| Compound | Symmetry | Case | Theory | Remark | Result |
|---|---|---|---|---|---|
| Fm-3m CoSi2(111) on P63/mmc MoTe2(0001) | - | - | ML-r2SCAN+rVV10 with HSE06 band edges | this method failed a lab check | E_c − E_F at the interface 0.7 eV |
| LaGa2 on BAs(001) | - | - | ML-r²SCAN | - | interfacial energy σ 0.1 J/m^2 |
| monoclinic TlBiGe2S6 | P21 | - | ML-r²SCAN | - | electronic contribution to the dielectric constant 6.6 |
| tetragonal MgHg2In6P5Se4 | I-4m2 | - | ML-r2SCAN+rVV10 | - | estimated band-gap energy 0.0 eV |
| cubic Ti3Al3C | Fd-3m | - | ML-r²SCAN | - | electrical resistivity at 300 K 123 μΩ cm |
| Li5NiN2 | P6/mmm | - | ML-r²SCAN | - | bulk modulus 60 GPa |
| hexagonal Ba2Cu7Al12 | P-6 | (21-1) face | ML-GGA-PBEsol | - | WF 3.7 eV |
| La2RhAg2 | C2/m | - | ML-r²SCAN | - | plasma energy 2.8 eV |